| Formula | Functional | Remark | Formation energy [eV/atom] |
|---|---|---|---|
| amorphous Te26In29S45 | ML-r2SCAN+rVV10 | a learned potential made the glass | -0.41 |
| amorphous Zr62Al38 oxide | ML-r2SCAN+rVV10 | a learned potential made the glass | -3.51 |
| amorphous H39Si21N22Ge18 at 2.153 g/cm³ | ML-r2SCAN+rVV10 | a learned potential made the glass | -0.30 |
| amorphous Y31Se33Te36 | ML-r2SCAN+rVV10 | a learned potential made the glass | -1.12 |